Machine-learning estimates, not calculations

monoclinic HfO2 in P21/c, Br on O's site next to Ta on Hf's site | ML-HSE06 | binding energy (positive if they attract) (Br_O(+1) + Ta_Hf(-1) → Br_O–Ta_Hf(0)) 0.86 eV
4H-SiC, complex of a gallium-for-carbon substitution and a carbon vacancy defect | surrogate HSE06 | binding energy (positive if they attract) (Fermi level at the conduction band's bottom) 0.73 eV